* yttrium sulphate in Pbcn, orthorhombic: ML-HSE06 electronic permittivity 2.3
* BaTiO3/SrTi0.25Zr0.75O3 interface, coherently strained to (001)-oriented Sr0.5Pb0.5Hf0.75Ti0.25O3: an ML model of a dielectric-dependent hybrid+SOC (remark: this method failed a lab check) hole barrier from the first layer into the second 0.7 eV
* C4H11NO6P2 in P-1: ML-r2SCAN+rVV10 bulk modulus 20 GPa
* Sr4In2Ga6Si3Sn9 in P1, triclinic: ML-HSE06 predicted band gap 0.1 eV
* Rb2CdH4 in I4/mmm, interstitial Cd: ML-r2SCAN with HSE06 band edges (remark: further charges may be stable) transition level above valence band (+1/0) 2.1 eV
* HfH3N5OZn in P2_1, monoclinic, (1 0 -1) surface, from the bulk band edges: ML-r2SCAN+rVV10 ionization energy 5.6 eV
* PbHfBaO5 in P-1, triclinic, temperature: 300: ML-r2SCAN mean lattice thermal conductivity with one isotope of each element at 300 K by the Boltzmann equation in r2SCAN 3 W/(m K)
* Y3Ni5 in Cmcm, orthorhombic: ML-r2SCAN plasma frequency 2.6 eV
* Ca2La2Mg5Ag2 in P-4m2, tetragonal: ML-r2SCAN predicted band gap 0.0 eV
* LaGaMoO6 in Pna2_1, orthorhombic: ML-r2SCAN hole mass 6 m_e
* amorphous As20Ge6Te67S7: ML-r2SCAN+rVV10 (remark: a learned potential made the glass) formation energy 0.1 eV/atom
* VW7 in P2_12_12_1, orthorhombic, neutral W-site vacancy (v_W), at the W-rich extreme: ML-r2SCAN formation energy 3.9 eV
* monolayer antimonene on HfSiS: ML-r2SCAN+rVV10 unrelaxed work of separation 0.3 J/m²
* LaCu2Zn10 in Fmmm, orthorhombic, (1 0 0) surface: an ML model of the study of adsorption in HSE06 (starting from r2SCAN's structures) adsorption energy of H2O by HSE06 -0.6 eV
* amorphous Si/Sr-doped HfO2 (15 cation % Si and 7 cation % Sr): ML-r2SCAN (remark: a learned potential made the glass) static dielectric constant 16
* a-W-Hf-O (cation ratio W:Hf = 51:49): ML-r2SCAN with HSE06's shift (remark: a learned potential made the glass; this method failed a lab check) predicted Tauc gap 4.2 eV